Surrogate-model predictions

Q: What does surrogate r2SCAN+rVV10 give for Pm-3m ErMg(111) on Cmcm ScGe(111)?
A: The work of separation is 2.12 J/m².